crystal & functional & remark & W$_{sep}$ [J/m²] \\
\hline
NiAl (110)/AlInP$_{2}$ (001) [zincblende (100)] junction & ML-r2SCAN+rVV10 & this method failed a lab check & 1.42 \\
YNiSb (110)/TiTe$_{2}$ (0001) junction & ML-r2SCAN+rVV10 & this method failed a lab check & 1.03 \\
V$_{3}$S (110)/cubic GeTe (100) junction & ML-r2SCAN+rVV10 & this method failed a lab check & 1.89 \\
Ag (111)/BaAgSb (0001) junction & ML-r2SCAN+rVV10 & this method failed a lab check & 0.70 \\
P63/mmc Co(10-10) on R-3m SrZrN2(10-14) & ML-r2SCAN+rVV10 & this method failed a lab check & 1.95 \\
Fd-3m La2Hf2O7(110) on Pm-3m PrHg(110), fit 2 & ML-r2SCAN+rVV10 & this method failed a lab check & 1.15 \\
C2/m MgV2O6(10-1) on Pnma SrZrO3(010) & ML-r2SCAN+rVV10 & this method failed a lab check & 1.29 \\
PtCoO$_{2}$ (01-12)/TiRe (110) junction & ML-r2SCAN+rVV10 & this method failed a lab check & 4.04 \\
YGa$_{2}$ (10-11)/TiAlN$_{2}$ (001) [rock salt (100)] junction & ML-r2SCAN+rVV10 & this method failed a lab check & 1.70 \\
ScTaO$_{4}$ (110)/Rb$_{2}$TeCl$_{6}$ (110) junction & ML-r2SCAN+rVV10 & this method failed a lab check & 0.41 \\
hexagonal MoS$_{2}$ (0001)/Ga$_{7}$Te$_{10}$ (01-12) junction & ML-r2SCAN+rVV10 & this method failed a lab check & 0.20 \\
SiO$_{2}$ (001) (P4$_{3}$2$_{1}$2)/Na$_{2}$Te (111) junction & ML-r2SCAN+rVV10 & this method failed a lab check & 1.16 \\
Fm-3m YP(100) on Fm-3m LiF(100) & ML-r2SCAN+rVV10 & this method failed a lab check & 0.42 \\
As$_{2}$Te$_{3}$ (001)/Rb$_{2}$S$_{3}$ (110) junction & ML-r2SCAN+rVV10 & this method failed a lab check & 0.26 \\
hexagonal Co (0001)/Cu$_{2}$GeTe$_{3}$ (010) junction & ML-r2SCAN+rVV10 & this method failed a lab check & 1.68 \\
LaS (100)/RbErS$_{2}$ (0001) junction, fit 2 & ML-r2SCAN+rVV10 & this method failed a lab check & 0.18 \\
SnSe$_{2}$ (0001)/TiSi (001) junction & ML-r2SCAN+rVV10 & this method failed a lab check & 1.60 \\
ZnGeP$_{2}$ (110)/TbNiSb (110) junction & ML-r2SCAN+rVV10 & this method failed a lab check & 1.54 \\
Cr$_{3}$C (011)/Mo$_{2}$B (211) junction & ML-r2SCAN+rVV10 & this method failed a lab check & 5.68 \\
ZrAl$_{3}$ (001)/Ta$_{2}$AlC (0001) junction & ML-r2SCAN+rVV10 & this method failed a lab check & 4.52 \\
Mo$_{5}$Si$_{3}$ (100)/YSe (100) junction & ML-r2SCAN+rVV10 & this method failed a lab check & 2.08 \\
ZrC (100)/W$_{5}$Si$_{3}$ (101) junction & ML-r2SCAN+rVV10 & this method failed a lab check & 3.20 \\
rock-salt NbN (100)/BiOCl (001) junction, fit 2 & ML-r2SCAN+rVV10 & this method failed a lab check & 0.59 \\
Pt$_{5}$Se$_{4}$ (001)/Zr$_{3}$Al$_{3}$C$_{5}$ (0001) junction & ML-r2SCAN+rVV10 & this method failed a lab check & 2.30 \\